Machine-learning estimates, not calculations

h-BN (P63/mmc), O on N's site next to interstitial vanadium (V, which isn't a vacancy) | ML-DFT-HSE06 (remark: shallow levels aren't counted) | transition level above valence band (+1/0) 3.7 eV
beta-Si3N4, complex of Fe substituting for Si and a Ge_Si substitution | ML-predicted HSE06 (remark: shallow levels aren't counted) | transition level above valence band (+1/0) 0.27 eV